Surrogate-model predictions

| formula | theory | remark | result |
|---|---|---|---|
| P4/mmm PdHg(111) on P6/mmm ThIr5(10-10) | surrogate r2SCAN+rVV10 | - | ideal work of separation (W_sep) 3 J/m^2 |
| gold(111) [Fm-3m]/titanium aluminide (001) [P4/mmm] junction | surrogate r2SCAN+rVV10 | - | ideal work of separation (W_sep) 4.03 J/m^2 |
| niobium(100) [Im-3m]/lanthanum lutetium oxide (001) [Pnma] junction | surrogate r2SCAN+rVV10 | this method failed a lab check: work of separation | ideal work of separation (W_sep) 2.29 J/m^2 |
| 4H silicon carbide (10-10)/cuprous oxide (111) [Pn-3m] junction | surrogate r2SCAN+rVV10 | - | ideal work of separation (W_sep) 2.67 J/m^2 |
| carbon(0001) [P6_3/mmc]/AuSn(0001) [P6_3/mmc] junction | surrogate r2SCAN+rVV10 | - | ideal work of separation (W_sep) 0.44 J/m^2 |
| FeCo(110) [Pm-3m]/RbTmS2(10-14) [R-3m] junction | surrogate r2SCAN+rVV10 | this method failed a lab check: work of separation | ideal work of separation (W_sep) 1.66 J/m^2 |
| HgCdO2(100) [C2/m]/indium oxyfluoride (011) [Fddd] junction | surrogate r2SCAN+rVV10 | - | ideal work of separation (W_sep) 1.18 J/m^2 |
| V(110) on WSi2(001) (molybdenum disilicide structure) | surrogate r2SCAN+rVV10 | this method has passed no lab check, and failed one on pairs that react | separation work 4.81 J/m^2 |